1. Ti$_6$C$_5$ in C2/m, (10-1) slab: ML-r²SCAN E$_{vac}$ − E$_F$ 3.96 eV